Surrogate-model predictions

Calculations on V8N(100) grown on HoTe(100) with ML-r²SCAN+rVV10 yield an interface separation energy of 2.48 J m-2.

With ML-r²SCAN+rVV10, we obtain for Nb2O5(100) grown on KBiS2(10-14) an interface separation energy of 0.48 J m-2.

With ML-r²SCAN+rVV10, we obtain for ilmenite-type CaSnO3(0001) grown on Cs2O(0001) an interface separation energy of 0.39 J m-2.

With ML-r²SCAN+rVV10, we obtain for HoHg(111) grown on NiCl2(0001) (remark: this method failed a lab check: work of separation) an interface separation energy of 1.1 J m-2.

With ML-r²SCAN+rVV10, we obtain for I4/mmm TiAl3(001) on Pnma Sb2Se3(100) (remark: this method failed a lab check: work of separation) an interface separation energy of 1.81 J m-2.

Calculations on Na2PtO2(011) grown on TlI(010) with ML-r²SCAN+rVV10 yield an interface separation energy of 0.64 J m-2.

With ML-r²SCAN+rVV10, we obtain for PrHg(100) grown on NbB2(0001) an interface separation energy of 3.82 J m-2.

With ML-r²SCAN+rVV10, we obtain for Pm-3m NdCd(111) on Fm-3m NbC(100) an interface separation energy of 1.91 J m-2.

Calculations on Pb(001) on top of LiYF4(101) (scheelite structure) with ML-r²SCAN+rVV10 (remark: this method failed a lab check: a work of adhesion's change between two substrates) yield a work of interfacial separation per unit area of 0.26 J m-2.

Calculations on tetragonal YSi2(101) grown on HoS(100) with ML-r²SCAN+rVV10 yield an interface separation energy of 1.44 J m-2.

Calculations on TaSi2(10-10) grown on Ag2O(110) with ML-r²SCAN+rVV10 (remark: this method failed a lab check: work of separation) yield an interface separation energy of 3.39 J m-2.

Calculations on NiB(010) grown on LaSe(100) with ML-r²SCAN+rVV10 yield an interface separation energy of 1.89 J m-2.

Calculations on Ti2InN(0001) grown on YB12(111) with ML-r²SCAN+rVV10 yield an interface separation energy of 8.48 J m-2.

With ML-r²SCAN+rVV10, we obtain for VB(001) grown on AgScSe2(10-12) (remark: this method failed a lab check: work of separation) an interface separation energy of 2.07 J m-2.

Calculations on Pm-3m TiRu(110) on P42/mnm MgH2(101) with ML-r²SCAN+rVV10 (remark: this method failed a lab check: work of separation) yield an interface separation energy of 2.47 J m-2.

With ML-r²SCAN+rVV10, we obtain for KCl(100) grown on Cu2ZnSiTe4(001) an interface separation energy of 0.33 J m-2.

Calculations on SrMg(111) grown on Zr(0001) with ML-r²SCAN+rVV10 yield an interface separation energy of 1.97 J m-2.

With ML-r²SCAN+rVV10, we obtain for Fm-3m Au(111) on P3121 GeO2(01-11) (remark: this method failed a lab check: work of separation) an interface separation energy of 1.28 J m-2.

Calculations on LiPd(0001) grown on hexagonal YSi2(10-10) with ML-r²SCAN+rVV10 yield an interface separation energy of 2.7 J m-2.

With ML-r²SCAN+rVV10, we obtain for Gd2BiO2(101) grown on NbP(001) an interface separation energy of 2.4 J m-2.

With ML-r²SCAN+rVV10, we obtain for Pd(110) grown on NdZn(110) an interface separation energy of 3.89 J m-2.

Calculations on TiSi2(001) [Fddd] grown on K2Te(111) with ML-r²SCAN+rVV10 (remark: this method failed a lab check: work of separation) yield an interface separation energy of 0.38 J m-2.

Calculations on Fm-3m MgO(100) on Fm-3m PbTe(110) with ML-r²SCAN+rVV10 yield an interface separation energy of 0.39 J m-2.

With ML-r²SCAN+rVV10, we obtain for C2/m Hf2Te(001) on I41/amd YSi2(101) an interface separation energy of 1.29 J m-2.